Estimates, from a fitted model

For each compound: ML-estimated bulk modulus [GPa]; ML-estimated volume per atom [Å³/atom]; ML-estimated Debye temperature [K]
P2N0.258S0.602 = 22.3 21.1 290
Mn2.4Cu0.6O4 = 145 10.48 460
Zr0.4Sc1.22F2.78 [Pm-3m] = 73 14.00 420
Sr2CdCu2(BiO4)2 = 75 14.47 310
Ga4GeC4 = 131 13.37 510
NdO3Sm [No. 62] = 142 15.17 400
Sb2Se5 = 20.8 27.6 170
YbFe2Te5 = 42.5 25.4 180
BO = 43.1 11.31 620
EuVO3 = 195 11.46 520
NdSrV = 25.4 33.5 160
Tl4.9Al2.1O = 38.7 24.5 110
HfTaAlC = 189 14.99 420
BaS4O13 = 22.7 14.11 270
Al22Re = 87 16.89 470
Sr2ReFeO6 = 174 12.33 400
Cu5Se2I6O26 = 41.6 14.21 270
SrCoO4 = 61 13.62 320
NiSF = 87 13.46 400
Nd3Ti5O37Rh15 = 204 10.93 460
Ba0.001Zn0.96Cu0.03Pb0.009CO3 = 124 9.56 520
Y2Se3 = 55 27.8 250
Na0.96Sr0.032Ga0.968Co0.04Si2O6 = 127 10.55 640
WAs = 197 16.09 370
KEu(CoAs)4 = 47.0 18.35 240
Ni0.15Zn1.77Ti1.04O4 = 169 10.69 520
HN3 = 9.3 10.90 270
Rb2ZnCoF6 = 77 14.21 380
LaCrP3 = 105 18.23 390
Ru4Ir2O = 311 13.22 420
Yb5Si3 = 58 24.2 230
Ta3InCO [No. 194] = 224 14.13 310